compound & space group & method & daylight through a 10 nm film [%] \\
\hline
Y-Ni-Ru-Ga compound Y₂NiRu₄Ga₂ & No. 139 & ML-r2SCAN & 24.4 \\
Hf4FeCo4Sb3 & I4mm & ML-r2SCAN & 24.3 \\
Ag1 Al6 Co1 P1 Sc2 Si3 & No. 156 & ML-r2SCAN & 22.4 \\
As12 Hf6 La3 N2 Y6 Zr1 & No. 35 & ML-r2SCAN & 40.9 \\
Bi3 Hf1 S1 Te4 & No. 164 & ML-r2SCAN+rVV10 & 16.2 \\
Pt-Cu-Ag compound Pt₂CuAg & No. 160 & ML-r2SCAN & 26.8 \\
C12H2AgCl2N4 & P2/c & ML-r2SCAN+rVV10 & 89 \\
Hf-Ta-W compound HfTa₂W₄ & No. 1 & ML-r2SCAN & 20.6 \\
Ni2 Rh2 Sb4 Y3 & No. 166 & ML-r2SCAN & 33.6 \\
V4Al2CN & P-3m1 & ML-r2SCAN & 25.6 \\
scandium gallium carbide (Sc₂GaC) & No. 160 & ML-r2SCAN & 36.2 \\
Sr-Pd-Fe compound SrPd₂Fe & No. 166 & ML-r2SCAN & 33.3 \\
yttrium scandium selenide (YSc₂Se₃) & No. 164 & ML-r2SCAN+rVV10 & 76.8 \\
La-Zn compound LaZn & No. 221 & ML-r2SCAN & 22.1 \\
lanthanum hafnium antimonide (LaHfSb₂) & No. 166 & ML-r2SCAN+rVV10 & 33.5 \\
La-Mg compound La₇Mg & No. 225 & ML-r2SCAN & 20.5 \\